YSiTe₃ [P2₁/c], temperature: 300 K | ML-r2SCAN | κ_lat without phonon-isotope scattering: 0.75 W/m·K
BaMg₄HgRh₆O₁₅ [P1̄] | ML-r2SCAN | estimated electronic band gap: 1.21 eV
VH₂CF₆ [P3m1] | ML-HSE06 | estimated electronic band gap: 4.08 eV
MoSe₂ monolayer/VS₂ interface | ML-r2SCAN+rVV10 | Wad (unrelaxed): 0.35 J/m2
AlAs₀.₄₃₇₅Sb₀.₅₆₂₅/AlAs₀.₃₁₂₅Sb₀.₆₈₇₅ interface on a (001) GaAs₀.₄₃₇₅Sb₀.₅₆₂₅ substrate | ML-HSE06 + SOC (remark: this method failed a lab check) | Ev(AlAs₀.₄₃₇₅Sb₀.₅₆₂₅) - Ev(AlAs₀.₃₁₂₅Sb₀.₆₈₇₅): -0.16 eV
Hf₁₅V₅Mo₂C₃ [R3m] | ML-r2SCAN | intrinsic resistivity at 300 K: 235 μΩ cm
CsBa₂Sr₂Ca₂H₅S₄ [Ccce] | ML-r2SCAN | electronic part of the relative permittivity at the r²SCAN level: 3.99
Nb3Fe3CuPtPb2O18 [P21/c] | ML-r2SCAN+U | formation enthalpy: -1.93 eV/atom
SnRu₄P₂ [P4₂/mnm] | ML-r2SCAN | formation enthalpy: -0.35 eV/atom
Gd₂(SeO₄)₃ [Pbcn], (110) facet | ML-r2SCAN | ionization potential: 7.83 eV
AlAsO₄(101̄2) covered by hexagonal GaN(101̄0), coincidence cell 2 | ML-r2SCAN+rVV10 with HSE06 band edges | Ev(GaN) - Ev(AlAsO₄): 2.48 eV
amorphous Ge₁₉Te₇₆Se₅ | ML-r2SCAN+rVV10 (remark: a learned potential made the glass) | Young's modulus E: 19.0 GPa
TlBr3 [P321] | ML-r2SCAN+rVV10 | effective hole mass: 2.98 m_0
Al₂ZrPt₂Ag [P4/mmm], (111) facet | ML-r2SCAN | WF: 4.29 eV
Zn₂CrSbO₅F₄ [C2/c], (001) facet, from the bulk band edges | ML-HSE06 | ionization potential: 9.07 eV
Sc₂OPt₃ [Cmmm] | ML-r2SCAN | B0: 182 GPa
Ta₃MnCo₂C [Fd3̄m] | ML-PBEsol | intrinsic resistivity at 300 K: 138 μΩ cm
Na₃Zn₆Si₃PSe₁₆ [Pmn2₁], missing sodium atom | ML-HSE06 (remark: further charges may be stable) | acceptor ionization energy (0/−): 0.34 eV
Sr4Nb25O40 [Pm] | ML-r2SCAN | modulus of rigidity (G): 88 GPa
amorphous 70.1SiO₂·20.8P₂O₅·9.1Al₂O₃ | ML-r2SCAN+rVV10 (remark: a learned potential made the glass) | formation energy E_f: -2.77 eV/atom
amorphous Sb₂₂Se₄₅S₃₃ | ML-r2SCAN+rVV10 (remark: a learned potential made the glass) | density: 4.18 g/cm³
amorphous 67SiO₂·25PbO·8TiO₂ | ML-r2SCAN+rVV10 (remark: a learned potential made the glass) | formation energy E_f: -2.71 eV/atom
In₀.₈₁₂₅Ga₀.₁₈₇₅As/Al₀.₆₂₅Ga₀.₃₇₅As₀.₂₅Sb₀.₇₅ interface on a (001) InAs substrate | ML-HSE06 + SOC (remark: this method failed a lab check) | Ec(Al₀.₆₂₅Ga₀.₃₇₅As₀.₂₅Sb₀.₇₅) - Ec(In₀.₈₁₂₅Ga₀.₁₈₇₅As): 1.25 eV
Sc3BiSb2 [Immm] | ML-r2SCAN | formation enthalpy: -1.05 eV/atom